ML-r2SCAN predicts that Cu₅S₆O₃₅F₄ [P1̄] has an electron-polaron binding energy Eb of 171 meV.
ML-r2SCAN gives Pd₂₃B₆ [Fm3̄m] an absorptive part of the interband relative permittivity at 1 eV of 43.6.